Learned estimates of DFT results (not calculations).

| compound | space group | method | hole DOS effective mass [m_e] |
|---|---|---|---|
| C₂₂H₃₂Li₂O₁₆ | P1̄, #2 | ML-r2SCAN+rVV10 | 7.9 |
| Ag₃BS₃ | P2₁/m, #11 | ML-DFT-r2SCAN | 1.79 |
| Na₂Pd(ClO₂)₄ | P2₁/c, #14 | ML-DFT-r2SCAN | 11.4 |
| AgH₂C₂N₂O₂ | P1̄, #2 | ML-DFT-r2SCAN | 7.1 |
| NbV3O8 | R-3m | ML-r2SCAN+U+rVV10 | 4.3 |
| BaTm₂MgO₅ | Immm, #71 | ML-r2SCAN+U | 3.02 |
| C₈H₆AtNS | P2₁2₁2₁, #19 | ML-r2SCAN+rVV10 | 7.0 |
| YGaO₃ | Cc, #9 | ML-r2SCAN+U | 8.3 |
| CaK2SnSe4 | I222 | ML-r2SCAN+rVV10 | 1.85 |
| In2Te2O7 | C2/c | ML-DFT-r2SCAN | 6.7 |
| Ca₂FeMnO₄ | P3̄m1, #164 | ML-r2SCAN+U | 11.6 |
| Tl2TaSBr5 | I4mm | ML-r2SCAN+rVV10 | 2.57 |